Calculated results with some random noise added

Crystal; Space group; System; Functional; Remark; Result
rutile GeO2; P42/mnm; Si on the Ge sublattice and a single N atom replacing O side by side; approximate HSE06; -; charge transition level (0/-1) below the conduction band minimum 1.29 eV
wurtzite GaN; -; B_Ga-V_N complex; approximate HSE06; -; neutral binding energy 0.78 eV
β-Ga2O3; -; first-neighbour pair formed by the Ti-on-Ga substitution and the O_i defect; approximate HSE06; -; complex binding energy with E_F at the conduction band's bottom 1.5 eV
hexagonal La2O3; -; Ge on La's site next to a vacancy of La; approximate HSE06; "the host may rearrange around Ge_La–v_La(+1); the host may rearrange around Ge_La–v_La(0); Ge_La–v_La can rearrange into a lower defect"; +1/0 thermodynamic level below the CBM 4.07 eV
cuprite Cu2O; -; Cl substituting for O and Cl substituting for O side by side; approximate HSE06; -; (+1/0) level measured from the valence band maximum 0.67 eV
ZB GaAs; -; nearest-neighbor pair of N replacing an As atom and Mg in place of one Ga atom; approximate HSE06; -; binding energy of the -1 complex 1.24 eV
4H-CSi; -; vanadium incorporated on the Si sublattice next to a vacancy on the Si sublattice; approximate HSE06; "vanadium_Si–v_Si(-4) may not be converged; vanadium_Si–v_Si can rearrange into a lower defect"; transition level above valence band (-3/-4) 2.91 eV
bulk 2H-WS2; -; Mo_W-V_W pair; approximate HSE06; -; energy of the -1/-2 transition above the valence band top 0.84 eV